Estimates, from a fitted model

Each compound, then its ML-estimated Debye temperature [K]
La3B6Os8: 300
YbPd2Ru: 230
Nd3CrSn2Os6: 220
Na2CuSi4O4N6H6: 500
Re0.89W0.11: 380
La2Ni1.67Cd0.92Zn0.08: 200
Ca2Na2Ni(SeO)2: 270
Ga2SiHgSe6: 210
DyPt1.96Ni0.04Al3: 330
ErBAu2: 220
YHfNb: 210
Ba2YCu3S0.75O6.1: 330
Tm2MgGe2: 330
Mo5SiN2: 470
Sn0.2Pb0.8O: 180
CuNiGe (space group #129): 350
NaZn2ZrSe4: 210
KNb2S2 (space group I4/mmm): 300
Cu0.3Pt0.7Rh: 350
SrLaMn0.8Co0.2O4: 410
Be4NbIr (space group #164): 560
Nb0.15W0.85Si2: 630
Ba2PbSn2: 160
Mo5P0.5B2.5: 520